Source of all values: a machine-learned model estimating the named method's output, not calculations or measurements. Some random noise has been added.

What does surrogate HSE06 give for the binding energy E$_{b}$ (energy cost of separating the pair) for neutral pair from neutral constituents of a nearest-neighbor S$_{Si}$–Al$_{i}$ pair in zinc-blende Si$_{0.5}$Ge$_{0.5}$ (chemically ordered alloy)? 2.1 eV.
Turning to the Sr (111)/Ta₂C (01-11) stack with C impurities at 1.4e15 cm⁻² between the layers (remark: this method has passed no lab check, and failed one on pairs that react), the surrogate r2SCAN+rVV10 relaxed separation work amounts to 1.97 J/m².
According to surrogate HSE06, the binding energy (positive if they attract) (between neutral defects) for the B–Nb complex (B_In–Nb_Ga) in CuAu-type InGaAs2 (an ordered alloy) equals 0.62 eV.
Turning to W on Zr's site next to interstitial Sc in HfZrO4 (Pc, an ordered alloy), the surrogate HSE06 E_bind (energy released on pairing) for neutral defects amounts to about 3.6 eV.
The surrogate HSE06 functional places the association energy (energy released on pairing, with all species neutral) for the Ta-on-Te substitution next to a single Zn atom replacing Te in 1L-MoTe₂ at 0.38 eV.
For a system consisting of Cr on Si's site next to interstitial Al in diamond cubic Si (Fd-3m), the surrogate HSE06 binding energy of the complex (positive means attraction) for neutral pair from neutral constituents is 3.99 eV.
For the binding energy (positive if they attract) (between neutral defects) of a defect pair of a Cu interstitial defect and substitutional Si on the Ti site in rutile titanium(IV) oxide (P42/mnm, #136), surrogate HSE06 yields 0.7 eV.
If surrogate r2SCAN is used for the C_i defect at the interface of Si (111) with an overlayer of Yb₃Ge₅ (remark: an idealized interface), the resulting interface segregation energy is -1.48 eV.
